Compound; Method; Remark; Result
non-crystalline Si–Sc–Y–O–N (29.9 at.% Si, 7.8 at.% Sc, 1.2 at.% Y, 37.3 at.% O and 23.9 at.% N); ML-HSE06; a learned potential made the glass; predicted bandgap energy with band tails included 4.24 eV
non-crystalline GeSiTeS (atomic ratio Ge:Si:Te:S = 27:20:43:10); ML-r2SCAN+D3; a learned potential made the glass; predicted electronic gap not counting tail states 1.23 eV
non-crystalline SiSbTeSe (atomic ratio Si:Sb:Te:Se = 2:17:6:75); ML-r2SCAN+D3; a learned potential made the glass; predicted electronic gap not counting tail states 1.12 eV
non-crystalline Sr–Ge–O–N (29.2 at.% Sr, 15 at.% Ge, 49.1 at.% O and 6.7 at.% N); ML-r2SCAN; a learned potential made the glass; predicted bandgap energy with band tails included 2.79 eV